Estimated by a model fitted to DFT

Compound	Symmetry	Case	Method	Binding energy for V<sub>Hf</sub><sup>-2</sup> + K<sub>i</sub><sup>+1</sup> -> (V<sub>Hf</sub>-K<sub>i</sub>)<sup>-1</sup> (positive if bound) [eV]
o-hafnium dioxide	Pca2<sub>1</sub>	(K<sub>i</sub>–V<sub>Hf</sub>) defect complex	surrogate hybrid DFT (HSE06)	2.54